Surrogate-model predictions

MoSi2(001) [I4/mmm]/CeO2(110) [Fm-3m] interface; ML-estimated r2SCAN+rVV10 (remark: this method failed a lab check: work of separation); ideal work of separation (W_sep) 1.79 J m⁻²
P6/mmm TaB2(10-11) on Cmcm NiB(010); ML-estimated r2SCAN+rVV10; ideal work of separation (W_sep) 3.17 J m⁻²
Cmcm YSi(111) on P63/mmc MoSe2(0001); ML-estimated r2SCAN+rVV10 (remark: this method failed a lab check: work of separation); ideal work of separation (W_sep) 0.6 J m⁻²
NiAl(110) [Pm-3m]/NiBr2(0001) [R-3m] interface; ML-estimated r2SCAN+rVV10 (remark: this method failed a lab check: work of separation); ideal work of separation (W_sep) 0.31 J m⁻²